Values estimated by a neural network for materials that may not exist.

When Sc4Ir3Zn (space group No. 47) is calculated with ML-DFT (r2SCAN), the colour CIELAB (L*) is 76.3.